Task: estimate the ML-r2SCAN+rVV10 with HSE06 band edges result for Co_Mg in Ba₂MgAs₂ [Cmc2₁, orthorhombic] (growth conditions giving the lowest defect formation energy) (remark: further charges may be stable).
Answer: defect formation enthalpy with the Fermi energy at midgap 1.19 eV

Task: estimate the ML model of the study of a defect (r2SCAN, against HSE06's band edges) result for P on O's site in Ga2O3 [Cmc21] (remark: further charges may be stable).
Answer: defect formation energy (DFE) with EF at the center of the band gap, under defect-favoring growth conditions 2.56 eV

Q: What does ML-r2SCAN with HSE06 band edges give for N_Se in ZnRh₂Se₄ [Fd3̄m, cubic] (growth conditions giving the lowest defect formation energy) (remark: further charges may be stable)?
A: The defect formation enthalpy with the Fermi energy at midgap is 3.53 eV.

Task: estimate the ML-r2SCAN+rVV10 with HSE06 band edges result for P on S's site in SnGeS3 [P21/c] (in the growth that favours it most) (remark: further charges may be stable).
Answer: defect formation enthalpy with the Fermi energy at midgap 0.62 eV